These notes report only estimates from a machine-learned model of what the named methods would give, not calculations or measurements. Some random noise has been added.

The estimated r2SCAN solute segregation energy (energy with the dopant at its preferred interface site less that with it in the semiconductor) for a substitutional Bi atom at the junction of Ti3Rh5 (relaxed from COD 1523696) and Si(110) (remark: an idealized interface) is -1.61 eV.
The bulk-to-interface segregation energy for the Ru_i defect at the interface of Hf5Si3 on Ge(111) (remark: an idealized interface), according to estimated r2SCAN, is -2.7 eV.
The short answer is that the estimated r2SCAN segregation energy (energy change on moving the dopant from inside the semiconductor to its most stable interface site) for an interface between RhIn and Si(001) containing B on a host lattice site (remark: an idealized interface) is -1.1 eV.
The segregation energy per atom (most stable interface position minus a position inside the semiconductor) that estimated r2SCAN assigns to a substitutional Bi atom sitting between the ZrGe film and the Ge(110) surface (remark: an idealized interface) is -1.5 eV.
Applied to the ErBi (relaxed from COD 1539423)/Si(110) heterointerface hosting an extra Li atom between lattice sites (remark: an idealized interface), estimated r2SCAN gives the dopant segregation energy (best interface site relative to the semiconductor interior, negative if the interface is preferred) as about -0.87 eV.
Estimated bulk-to-interface segregation energy for the CoSi/Ge(111) interface with Mn at an interstitial site (remark: an idealized interface) (estimated r2SCAN): about -3.02 eV.
Method: estimated r2SCAN; property: interfacial segregation energy (energy at the preferred interface site, taking the semiconductor interior as zero); structure: Al at an interstitial site at the boundary between Ge(001) and a film of ZrGe2 (remark: an idealized interface); value: -2.7 eV.
For the Er/Si(111) heterointerface hosting an interstitial O atom (remark: an idealized interface), estimated r2SCAN gives the interfacial segregation energy as about -3.30 eV.
Applied to an extra Mo atom between lattice sites sitting between the Er3Si5 film and the Si(110) surface (remark: an idealized interface), estimated r2SCAN gives the bulk-to-interface segregation energy as about -1.78 eV.
[estimated r2SCAN] The best-site segregation energy (interface minus semiconductor interior) for an interstitial Hf atom at the AuAl2 (fluorite type)/Si(001) interface (remark: an idealized interface) is about -2.3 eV.
For a system consisting of an interstitial Fe atom at the interface between LaSn3 and SiGe(110) (remark: an idealized interface), the estimated r2SCAN segregation energy (final minus initial energy as the dopant leaves the semiconductor interior for the best interface site) is -1.54 eV.
